Machine-learning estimates, not calculations

A Se dopant on an O site neighboring N in an interstitial position (Se_O–N_i) in monoclinic HfO2 (P2_1/c, No. 14) was studied in surrogate HSE (remark: shallow levels aren't counted), where its E(+5/+4) - E_VBM equals 0.82 eV.
Within ML-HSE, a vacancy of O next to interstitial Cu in alpha-Al2O3 (R-3c) (remark: shallow levels aren't counted) is found to have an E(+4/+3) - E_VBM of 1.54 eV.
An Al dopant on a C site neighboring a Sn dopant on a C site (Al_C–Sn_C) in 3C-SiC was studied in ML-predicted HSE (remark: shallow levels aren't counted), where its E(+1/0) - E_VBM equals 1.32 eV.